formula; symmetry; case; theory; remark; result
Bi2SeS2; P21/m; -; ML-r²SCAN; -; electronic permittivity by r2SCAN 13.2
BeAl2ZnP2S2; Pc; (100) surface, from the bulk band edges; ML-HSE; -; ionization potential 6.37 eV
tetragonal Cs2AuH2I; P4/mmm; -; ML-r2SCAN+rVV10; -; hole mass 0.93 m_e
tetragonal La8P4Se3; P4/mmm; -; ML-HSE; -; predicted band gap 0.00 eV
GaSb (001) covered by LaCu2; -; -; ML-r2SCAN with HSE06 band edges; this method failed a lab check; electron barrier 0.06 eV
Ge (001) covered by Nb3Ge; -; -; ML-r²SCAN; -; interface energy 0.75 J/m²
trigonal Li4CaLaSbO2Se; P3m1; v_Se[0] center, Se-rich; ML-r2SCAN+rVV10; -; formation energy 5.24 eV
orthorhombic LuBiBrNO8; Cmcm; -; ML-r2SCAN+rVV10; -; predicted band gap 3.17 eV
monoclinic TaSb2 (001) on rosiaite-type PbSb2O6 (10-11); -; -; ML-r2SCAN+rVV10 with HSE06 band edges; this method failed a lab check; electron barrier 0.58 eV
cubic francium tin chloride (Fr2SnCl6); Fm-3m; -; ML-r²SCAN; -; shear modulus 6.1 GPa
GaTe monolayer supported on HfTe2; -; -; ML-r2SCAN+rVV10; -; unrelaxed work of separation 0.23 J/m²
W49Nb45B6 amorphous alloy (at.%); -; -; ML-r²SCAN; "a learned potential made the glass; the modulus is about 15% above a fully relaxed glass's"; Young's modulus 165 GPa
amorphous Te69La31 oxide; -; -; ML-r²SCAN; a learned potential made the glass; static dielectric constant 18.1
orthorhombic LuSeCl; Pmmn; -; ML-r2SCAN+rVV10; -; hole mass 0.61 m_e
monoclinic palladium arsenide (PdAs4); P2_1/c; (100) face; ML-r²SCAN; -; adsorption energy of O by r2SCAN 0.94 eV
tetragonal GeTe2; I-42d; v_Te center; ML-r2SCAN+rVV10 with HSE06 band edges; further charges may be stable; transition level above valence band (0/-1) 0.48 eV
trigonal magnesium aluminum carbide (MgAl2C2); P-3m1; v_Mg center, in the growth that favours it most; ML-r2SCAN with HSE06 band edges; further charges may be stable; formation energy with Fermi level in mid gap 1.67 eV
triclinic C17H14O3S; P-1; (100) face; ML-r²SCAN; -; ionization potential 5.30 eV
Bi (0001) coating on PtCoO2 (11−20); -; -; ML-r2SCAN+rVV10; this method failed a lab check; work of separation 1.10 J/m²
triclinic ZnGa2Te3S; P1; temperature: 300; ML-r²SCAN; -; mean lattice thermal conductivity with one isotope of each element at 300 K by the Boltzmann equation in r2SCAN 6.5 W/(m K)
cubic La4AsSe2S; F-43m; -; ML-r2SCAN+rVV10; -; shear modulus 39.6 GPa
triclinic cesium protactinium selenide (Cs4PaSe4); P1; -; ML-HSE; -; predicted band gap 2.18 eV
P-3m1 Pr2O2S(01-11) on Cmcm La3TaO7(100); -; -; ML-r2SCAN+rVV10 with HSE06 band edges; 4f levels left out; valence offset (film less substrate) 0.41 eV
β-AlIn0.25Ga0.75O3–β-(In0.125Ga0.875)2O3 heterointerface, pseudomorphic on β-Al0.25Ga1.75O3(001); -; -; an ML model of a dielectric-dependent hybrid + spin-orbit coupling; this method failed a lab check; electron barrier from the first layer into the second -0.71 eV